Wherever a method is named below, the value is a machine-learned estimate of what it would give, not a calculation or measurement. Some random noise has been added.

Density functional theory with ML-predicted HSE06 puts the neutral-interstitial binding energy for the complex formed when Pd at an interstitial site joins the vacancy-centred Se3V cluster in Si at 1.7 eV.
Method: ML-predicted HSE06; property: pair binding strength (energy by which the neutral pair lies below its separate neutral constituents); structure: an extra Co atom between lattice sites immediately neighbouring Cl on a host lattice site in Si (Fd-3m); value: 2.3 eV.
Property: binding energy (separated minus paired, all defects neutral); system: substitutional Al on the Si site immediately neighbouring Li on the Ge sublattice in SiGe, ordered as zinc blende (the real alloy is random); ML-predicted HSE06 value: 1.3 eV.
The value we adopt for the ML-predicted HSE06 defect-pair binding energy (all species neutral, positive for attraction) of the 1NN complex of the Au interstitial with a single Cu interstitial in SiGe, ordered as zinc blende (the real alloy is random) is 0.9 eV.
The value we adopt for the ML-predicted HSE06 binding energy of the added interstitial of interstitial Al added to a vacant site bordered by one S in substitutional positions in germanium (remark: all defects neutral) is about 4.84 eV.
The ML-predicted HSE06 cluster binding energy (isolated neutral vacancy and dopants minus the neutral cluster) for a complex of one vacancy and one Mg and one Zn on adjoining lattice sites in Si (Fd-3m) is about 4.2 eV.
Applied to the nearest-neighbour pair of an extra O atom between lattice sites and the Zr_i defect in Ge, ML-predicted HSE06 gives the pair binding energy (neutral charge states, negative if unbound) as 1.10 eV.
Result for a monovacancy with one Be and two N substituted in its first shell in germanium, ML-predicted HSE06 level, total binding energy (neutral cluster relative to all its separate neutral parts, positive if bound): about 3.85 eV.
For the vacancy-centred Zn3V cluster in germanium with interstitial N attached, the interstitial detachment energy (cost of moving the added interstitial far from the cluster, all species neutral) expected from ML-predicted HSE06 is about 3.61 eV.
The table lists the ML-predicted HSE06 binding energy for the Al interstitial in the first coordination shell of the Cl_i defect in Si (Fd-3m) (remark: all defects neutral) as about 0.4 eV.
The entry for an extra Li atom between lattice sites and Se substituting for Ge on neighbouring sites in Ge records the ML-predicted HSE06 pair dissociation energy (energy needed to split the neutral pair into isolated neutral defects) as 0.33 eV.
Based on ML-predicted HSE06, the capture energy (drop in energy on adding one neutral interstitial to the neutral cluster) for the In3V cluster in Ge (Fd-3m) with one Pt atom in an interstitial position attached is estimated at 2.4 eV.
Using ML-predicted HSE06, we find that the interstitial trapping energy (energy before capture minus energy after, neutral charge states throughout) for an extra Mn atom between lattice sites added to a vacancy with three Sn on neighbouring lattice sites in silicon is 2.3 eV.
Our ML-predicted HSE06 estimate of the binding energy (separated minus paired, all defects neutral) for F at a site normally held by Si in the first coordination shell of substitutional Ni in silicon is 2.2 eV.
